Estimates for ideal, clean interfaces

ML-r2SCAN+rVV10 predicts that YP(100) [Fm-3m] deposited on LaSeF(10-10) [P63/mmc] (remark: this method failed a lab check: work of separation) has a work of separation of 0.9 J/m².
ML-r2SCAN+rVV10 predicts that TbZn(111) [Pm-3m] deposited on Hf3Te2(001) [I4/mmm] has a work of separation of 1.4 J/m².
ML-r2SCAN+rVV10 gives CaTi2O4(001) [Cmcm] deposited on HfTe2(0001) [P-3m1] a work of separation of 1.1 J/m².
ML-r2SCAN+rVV10 predicts that MgAg(100) [Pm-3m] deposited on NbTe4(110) [P4/mcc] has a work of separation of 1.3 J/m².
ML-r2SCAN+rVV10 gives Pnma Co2Si(001) on C2/m Pt3Si(11-1) a work of separation of 3.8 J/m².
ML-r2SCAN+rVV10 predicts that I4/mcm Hf2Si(101) on P-6m2 MoC(10-10) has a work of separation of 4.2 J/m².
ML-r2SCAN+rVV10 gives Sc5Ge3(10-10) [P63/mcm] deposited on FePt(001) [P4/mmm] a work of separation of 3.9 J/m².
ML-r2SCAN+rVV10 gives P4/mmm CoPt(101) on P4/mmm K2PtCl4(201) (remark: this method failed a lab check: work of separation) a work of separation of 0.5 J/m².
ML-r2SCAN+rVV10 gives Th(111) [Fm-3m] deposited on Pt3Te4(0001) [R-3m] a work of separation of 1.9 J/m².
ML-r2SCAN+rVV10 gives Cu(100) [Fm-3m] deposited on TaSi2(0001) [P6422] a work of separation of 3.5 J/m².
ML-r2SCAN+rVV10 predicts that Fm-3m Rh2P(110) on P63/mmc Be(10-11) has a work of separation of 3.5 J/m².
ML-r2SCAN+rVV10 predicts that PbTe(110) [Fm-3m] deposited on CuAlSe2(110) [I-42d] has a work of separation of 0.6 J/m².
ML-r2SCAN+rVV10 predicts that VRh3(111) [Pm-3m] deposited on LaPt2(111) [Fd-3m] has a work of separation of 3.7 J/m².
ML-r2SCAN+rVV10 predicts that Pm-3n Nb3Au(100) on P41212 SiO2(001) (remark: this method failed a lab check: work of separation) has a work of separation of 3.5 J/m².
ML-r2SCAN+rVV10 gives ScS(100) [Fm-3m] deposited on AgYTe2(001) [P-421m] (remark: this method failed a lab check: work of separation) a work of separation of 0.5 J/m².
ML-r2SCAN+rVV10 gives TbMg(110) [Pm-3m] deposited on Pd4S(110) [P-421c] a work of separation of 4 J/m².